# Learned estimates of DFT results for known or invented materials (not calculations)

Calculations on the CaMg2As2(10-11) (P-3m1)/InI(010) (Cmcm) heterointerface with ML-r2SCAN+rVV10 with HSE06 band edges yield a band offset VBM(CaMg2As2) − VBM(InI) of 0.37 eV. Calculations on the Fe2O3(0001) (R-3c)/AlP(110) (F-43m) heterointerface with ML-r2SCAN+rVV10 with HSE06 band edges yield a band offset VBM(Fe2O3) − VBM(AlP) of -1.36 eV. Calculations on the Sr4P2O(001) (I4/mmm)/Na2HgO2(001) (I4/mmm) heterointerface with ML-r2SCAN+rVV10 with HSE06 band edges yield a band offset VBM(Sr4P2O) − VBM(Na2HgO2) of 2.08 eV. With ML-r2SCAN+rVV10 with HSE06 band edges, we obtain for the BaO2H2(001) (P21/c)/SiO2(10-10) (P3221) heterointerface a band offset VBM(BaO2H2) − VBM(SiO2) of 1.22 eV. With ML-r2SCAN+rVV10 with HSE06 band edges, we obtain for the NaBr(100) (Fm-3m)/CoAsS(010) (Pca21) heterointerface a band offset VBM(NaBr) − VBM(CoAsS) of -1.72 eV. Calculations on the LaAlO3(10-14) (R-3c)/RbLaSe2(10-14) (R-3m) heterointerface with ML-r2SCAN+rVV10 with HSE06 band edges yield a band offset VBM(LaAlO3) − VBM(RbLaSe2) of -2.08 eV. Calculations on the PbS(111) (Fm-3m)/BaAl2O4(10-10) (P6322) heterointerface, fit 2 with ML-r2SCAN+rVV10 with HSE06 band edges yield a band offset VBM(PbS) − VBM(BaAl2O4) of 3.05 eV. Calculations on the NaBr(110) (Fm-3m)/Si3N4(0001) (P63/m) heterointerface with ML-r2SCAN+rVV10 with HSE06 band edges yield a band offset VBM(NaBr) − VBM(Si3N4) of -1.52 eV.